Approximate values from a learned model for possibly hypothetical materials:

ML-r²SCAN+U+rVV10 run on Cl₁₃Cs₃Fr₃Mn₃Na (space group R3̄c) (remark: without LO-TO splitting) finished: ω_max(Γ) = 275 cm^-1